Estimated by a model fitted to DFT

compound; symmetry; system; theory; remark; result
Si; -; carbon interstitial adjacent to a chromium interstitial; ML-HSE06 hybrid DFT; -; complex binding energy (positive if bound) for neutral pair from neutral constituents 2.21 eV
4H-SiC; -; substitutional chlorine impurity at the silicon site adjacent to a substitutional sulfur impurity at the carbon site; estimated HSE06 hybrid DFT; shallow levels aren't counted; ε(3+/2+) − E_v 0.92 eV
monoclinic HfO₂; P2₁/c; substitutional manganese impurity at the hafnium site adjacent to a substitutional scandium impurity at the hafnium site; surrogate HSE06 hybrid DFT; shallow levels aren't counted; ε(2-/3-) − E_v 3.1 eV
C; Fd-3m; Al on C's site next to Se on C's site; ML-HSE06 hybrid DFT; -; complex binding energy (positive if bound) for (Al(C)–Se(C))¹⁺ from Al(C)¹⁻ + Se(C)²⁺ 2.48 eV
monoclinic ZrO₂; P2₁/c; substitutional lanthanum impurity at the zirconium site adjacent to a manganese interstitial; estimated HSE06 hybrid DFT; -; complex binding energy (positive if bound) for (La(Zr)–Mnᵢ)³⁺ from La(Zr)¹⁻ + Mnᵢ⁴⁺ 1.08 eV
2H-MoS₂; -; substitutional fluorine impurity at the sulfur site adjacent to a substitutional hafnium impurity at the molybdenum site; ML-HSE06 hybrid DFT; shallow levels aren't counted; ε(1-/2-) − E_v 1.39 eV
theta-Al₂O₃; -; vacancy on the oxygen sublattice adjacent to a cobalt interstitial; surrogate HSE06 hybrid DFT; -; complex binding energy (positive if bound) for E_F at the VBM -1.67 eV
indium phosphide (InP); -; substitutional iodine impurity at the phosphorus site adjacent to indium on the phosphorus site; ML-estimated HSE06 hybrid DFT; -; complex binding energy (positive if bound) for E_F at the CBM 0.68 eV